These calculated values have been blurred a little, so none is exact

compound & symmetry & case & theory & remark & result \\
\hline
beta-Ga2O3 & C2/m & chlorine–iron complex (Cl_O–Fe_Ga) & approximate HSE06 & - & (+/0) charge transition level above the VBM 3.15 eV \\
4H-CSi & - & fluorine–silicon complex (F_C–Si_C) & approximate HSE06 & - & acceptor ionization energy (0/−) 2.62 eV \\
alpha-quartz O2Si & P3221 & sulfur–vacancy complex (S_O–V_Si) & approximate HSE06 & - & (2+/0) charge transition level above the VBM 3.71 eV \\
aluminum nitride AlN & - & carbon–vacancy complex (C_N–V_Al) & approximate HSE06 & C_N–v_Al(+5) can rearrange into a lower defect; C_N–v_Al(+5) may not be converged; C_N–v_Al(+4) can rearrange into a lower defect; C_N–v_Al(+4) may not be converged; C_N–v_Al can rearrange into a lower defect & (5+/4+) charge transition level above the VBM -0.25 eV \\